Calculated results with some random noise added

| formula | case | method | +3/+2 level, VBM-referenced [eV] |
|---|---|---|---|
| bixbyite Sc2O3 | nitrogen at an oxygen site beside nitrogen at an oxygen site | approximate HSE06 | 1.64 |